Estimated by a model fitted to DFT

estimated r²SCAN+rVV10 predicts that fcc Ag(111) on a hexagonal Y₅Ge₃(0001) substrate has a work of separation (WoS) of 1.9 J/m^2. estimated r²SCAN+rVV10 predicts that cubic Fe₄N(111) on a fluorite CaF₂(110) substrate (remark: this method failed a lab check: work of separation) has a work of separation (WoS) of 0.8 J/m^2. estimated r²SCAN+rVV10 gives Fm-3m InTe(110) on P63/mmc BN(0001) (remark: this method failed a lab check: work of separation) a work of separation (WoS) of 0.3 J/m^2. estimated r²SCAN+rVV10 predicts that the interface between Pd(111) and MgWO₄(010) (remark: this method failed a lab check: a work of adhesion's change between two substrates) has an interfacial cleavage energy of 0.9 J/m^2. estimated r²SCAN+rVV10 gives R-3m Y2C(0001) on R3m NiS(11-20) a work of separation (WoS) of 3.6 J/m^2. estimated r²SCAN+rVV10 predicts that I41md NbAs(001) on P63/mcm Ti5Si3(10-10) has a work of separation (WoS) of 4.5 J/m^2. estimated r²SCAN+rVV10 gives tetragonal TaTe₄(100) on a rutile IrO₂(100) substrate a work of separation (WoS) of 0.8 J/m^2. estimated r²SCAN+rVV10 predicts that cubic HfRu(100) on a rhombohedral Sb(0001) substrate has a work of separation (WoS) of 2.7 J/m^2. estimated r²SCAN+rVV10 gives tetragonal MnIr(101) on a tetragonal FeNi(100) substrate a work of separation (WoS) of 4.1 J/m^2. estimated r²SCAN+rVV10 gives cubic VN(100) on a cubic Pd₃Sn(100) substrate a work of separation (WoS) of 2.4 J/m^2. estimated r²SCAN+rVV10 predicts that cubic TiRu(110) on an orthorhombic Pd₂B(010) substrate has a work of separation (WoS) of 3.6 J/m^2. estimated r²SCAN+rVV10 predicts that bcc K(100) on a rhombohedral Bi(0001) substrate has a work of separation (WoS) of 0.6 J/m^2. estimated r²SCAN+rVV10 predicts that orthorhombic Ru₂Si(100) on a hexagonal Mg(0001) substrate has a work of separation (WoS) of 3.3 J/m^2. estimated r²SCAN+rVV10 predicts that hexagonal Zr(0001) on an antifluorite Rh₂P(110) substrate has a work of separation (WoS) of 4.3 J/m^2. estimated r²SCAN+rVV10 gives δ-NbN(100) on an orthorhombic Pt₂Ge₃(100) substrate a work of separation (WoS) of 1.9 J/m^2. estimated r²SCAN+rVV10 predicts that fcc Au(111) on a cubic Pd₃Sn(111) substrate has a work of separation (WoS) of 2.4 J/m^2.